Estimated by a model fitted to DFT

Crystal & Functional & Work of separation [J/m2] \\
\hline
I4/mcm Zr2Ni(110) on Pm-3m SrMg(111) & surrogate r2SCAN+rVV10 & 2.14 \\